Machine-learning estimates for real and hypothetical materials (not first-principles results)

Q: What does ML-r2SCAN give for rhombohedral CaMg2PtAu4 (R-3m)?
A: The ε″ (interband, 0.75 eV) is 44.9.

Task: estimate the ML-r2SCAN result for orthorhombic YAuIn2 (Immm).
Answer: ε″ (interband, 3 eV) 14.3